formula & symmetry & method & bulk over shear modulus \\
\hline
cubic B$_6$Ni$_{20}$Sn$_3$ & Fm$\bar{3}$m, cubic & ML-r²SCAN & 2.82 \\
tetragonal CuF$_6$InMn & P4$_2$nm, tetragonal & ML-r²SCAN & 4.55 \\
orthorhombic F$_{38}$Nb$_6$Pb$_3$Sn & Pnma, orthorhombic & ML-r²SCAN & 2.01 \\
Y5Pt4Au & P4/mmm & ML-r²SCAN & 3.07 \\
tetragonal In$_6$LaSc$_4$ & I$\bar{4}$2m, tetragonal & ML-r²SCAN & 2.07 \\
tetragonal GaLiSe$_3$Zn & I$\bar{4}$, tetragonal & ML-r²SCAN & 1.98 \\
rhombohedral As$_4$Sb$_6$Te$_{10}$Ti$_{15}$ & R$\bar{3}$m, rhombohedral & ML-r²SCAN & 1.52 \\
La8RhIn2 & C2/m & ML-r²SCAN & 2.73 \\